Surrogate-model predictions

w-AlN, nearest-neighbour pair of the Fe_Al substitutional defect and Sc substituting for Al by ML-HSE06 → binding energy (positive if they attract) (between neutral defects) 0.05 eV
α-Al2O3, iron atom occupying an aluminum site beside carbon on the oxygen site by estimated HSE06 → association energy for C_O(-1) + Fe_Al(0) → C_O–Fe_Al(-1) 1.28 eV
silicon, Ag on Si's site next to As on Si's site by ML-HSE06 → binding energy (positive if they attract) (Ag_Si(-2) + As_Si(+1) → Ag_Si–As_Si(-1)) 1.35 eV
ferroelectric orthorhombic HfO2, vacancy of Hf next to interstitial Co by ML-HSE06 → binding energy (positive if they attract) (v_Hf(0) + Co_i(+2) → v_Hf–Co_i(+2)) 2.94 eV
3C-SiC, B_C-Ge_Si pair by ML-HSE06 → energy lowering upon pairing, B_C(+1) + Ge_Si(0) → B_C–Ge_Si(+1) 0.19 eV
β-Ga2O3 (space group C2/m), complex of manganese at a gallium site and a Zn_Ga substitution by surrogate HSE06 → binding energy of the -2 complex -0.41 eV